According to an ML model of a dielectric-dependent hybrid+SOC, the K0.5Na0.5SbO3–AgNbO3 heterointerface on a (001) SrTiO3 substrate (remark: this method failed a lab check) has a valence band offset E_v(first layer) − E_v(second layer) of -1.50 eV.
According to an ML model of a dielectric-dependent hybrid+SOC, the KTaO3–LaScO3 heterointerface on a (001) GdScO3 substrate (remark: this method failed a lab check) has a valence band offset E_v(first layer) − E_v(second layer) of -0.16 eV.
According to an ML model of a dielectric-dependent hybrid+SOC, the LaGa0.75Sc0.25O3–KTaO3 heterointerface on a (001) Sr0.5Pb0.5TiO3 substrate (remark: this method failed a lab check) has a valence band offset E_v(first layer) − E_v(second layer) of 0.15 eV.
At the ML model of a dielectric-dependent hybrid+SOC level, the La0.5Y0.5Al0.25Sc0.75O3–YScO3 heterointerface on a (001) SrTiO3 substrate (remark: this method failed a lab check) shows a valence band offset E_v(first layer) − E_v(second layer) of -0.02 eV.
At the ML model of a dielectric-dependent hybrid+SOC level, the LaScO3–BaHf0.25Ge0.75O3 heterointerface on a (001) KTa0.5Sb0.5O3 substrate (remark: this method failed a lab check) shows a valence band offset E_v(first layer) − E_v(second layer) of 0.18 eV.
According to an ML model of a dielectric-dependent hybrid+SOC, β-Al1.25In0.5Ga0.25O3/β-In0.25Ga1.75O3 on β-Al0.5In0.25Ga1.25O3(001) (remark: this method failed a lab check) has a valence band offset E_v(first layer) − E_v(second layer) of -0.15 eV.
At the ML model of a dielectric-dependent hybrid+SOC level, the BaSn0.75Ti0.25O3–YInO3 heterointerface on a (001) GdScO3 substrate (remark: this method failed a lab check) shows a valence band offset E_v(first layer) − E_v(second layer) of -0.56 eV.
According to an ML model of a dielectric-dependent hybrid+SOC, NaSbO3/La0.5Y0.5Al0.25Sc0.75O3 on BiLuO3(001) (remark: this method failed a lab check) has a valence band offset E_v(first layer) − E_v(second layer) of -0.36 eV.
According to an ML model of a dielectric-dependent hybrid+SOC, the β-Al0.25In0.25Ga1.5O3–β-(Al0.25Ga0.75)2O3 heterointerface on a (−201) β-In0.5Ga1.5O3 substrate (remark: this method failed a lab check) has a valence band offset E_v(first layer) − E_v(second layer) of 0.04 eV.
At the ML model of a dielectric-dependent hybrid+SOC level, the PbTiO3–Ba0.5Pb0.5TiO3 heterointerface on a (001) Ca0.5Pb0.5HfO3 substrate (remark: this method failed a lab check) shows a valence band offset E_v(first layer) − E_v(second layer) of 0.29 eV.
At the ML model of a dielectric-dependent hybrid+SOC level, the β-(Al0.375Ga0.625)2O3–β-Al0.75In0.5Ga0.75O3 heterointerface on a (010) β-AlIn0.5Ga0.5O3 substrate (remark: this method failed a lab check) shows a valence band offset E_v(first layer) − E_v(second layer) of 0.02 eV.
According to an ML model of a dielectric-dependent hybrid+SOC, β-Ga2O3/β-Al1.25In0.5Ga0.25O3 on β-Al0.5In0.25Ga1.25O3(001) (remark: this method failed a lab check) has a valence band offset E_v(first layer) − E_v(second layer) of 0.14 eV.
At the ML model of a dielectric-dependent hybrid+SOC level, the β-(Al0.75In0.25)2O3–β-(Al0.625Ga0.375)2O3 heterointerface on a (−201) β-AlGaO3 substrate (remark: this method failed a lab check) shows a valence band offset E_v(first layer) − E_v(second layer) of 0.35 eV.
At the ML model of a dielectric-dependent hybrid+SOC level, the La0.5Bi0.5Ga0.5Sc0.5O3–BaTiO3 heterointerface on a (001) Ba0.5Pb0.5Sn0.5Ti0.5O3 substrate (remark: this method failed a lab check) shows a valence band offset E_v(first layer) − E_v(second layer) of 0.48 eV.
According to an ML model of a dielectric-dependent hybrid+SOC, the PbZr0.5Ti0.5O3–LaAl0.25Sc0.75O3 heterointerface on a (001) CaZrO3 substrate (remark: this method failed a lab check) has a valence band offset E_v(first layer) − E_v(second layer) of 0.95 eV.
According to an ML model of a dielectric-dependent hybrid+SOC, K0.5Ag0.5NbO3/CaTiO3 on CaZrO3(001) (remark: this method failed a lab check) has a valence band offset E_v(first layer) − E_v(second layer) of 0.31 eV.